# ML estimates for materials that may not exist

ML-r2SCAN meta-GGA run on Bi3Te3P6Ir5 (P21) finished: hole effective mass including the polaron correction = 0.43 m_e
ML-r2SCAN meta-GGA run on monoclinic Ca4Cu2O7 (P2_1/c, monoclinic) finished: hole effective mass including the polaron correction = 3.8 m_e
ML-r2SCAN meta-GGA run on orthorhombic Na3TlO2 (Pnma, orthorhombic) finished: hole effective mass including the polaron correction = 8.5 m_e
ML-r²SCAN+rVV10 and r²SCAN run on monoclinic Ba7Ag2Te4Se9O (C2/m, monoclinic) finished: hole effective mass including the polaron correction = 1.61 m_e
ML-r2SCAN meta-GGA run on CuZn2AlSe4 (I-42m) finished: hole effective mass including the polaron correction = 0.78 m_e
ML-r2SCAN meta-GGA run on cubic FeTiS (F-43m, cubic) finished: hole effective mass including the polaron correction = 1.45 m_e
ML-r2SCAN meta-GGA run on triclinic Pr2Zn4Si4PbS12 (P-1, triclinic) finished: hole effective mass including the polaron correction = 2.51 m_e
ML-r²SCAN+rVV10 and r²SCAN run on monoclinic Sr2SiTe2S2 (P2_1/m, monoclinic) finished: hole effective mass including the polaron correction = 0.75 m_e
ML-r²SCAN+rVV10 and r²SCAN run on monoclinic Sr6Te2Se3S (C2/m, monoclinic) finished: hole effective mass including the polaron correction = 0.85 m_e
ML-r²SCAN+rVV10 and r²SCAN run on orthorhombic La3AsSe6 (Cmc2_1, orthorhombic) finished: hole effective mass including the polaron correction = 1.77 m_e
ML-r2SCAN meta-GGA run on CaAlSbO (P63mc) finished: hole effective mass including the polaron correction = 0.64 m_e
ML-r²SCAN+rVV10 and r²SCAN run on orthorhombic MgWCuSe2S (Cmcm, orthorhombic) finished: hole effective mass including the polaron correction = 0.98 m_e
ML-r2SCAN meta-GGA run on tetragonal Ba2GeTiO6 (P4mm, tetragonal) finished: hole effective mass including the polaron correction = 4.0 m_e
ML-r2SCAN meta-GGA run on BiAsSe (P213) finished: hole effective mass including the polaron correction = 0.40 m_e
ML-r2SCAN meta-GGA run on orthorhombic Ca2LuN2F (Pnma, orthorhombic) finished: hole effective mass including the polaron correction = 2.51 m_e
ML-r²SCAN+rVV10 and r²SCAN run on rhombohedral Li3BiS3 (R-3, rhombohedral) finished: hole effective mass including the polaron correction = 2.72 m_e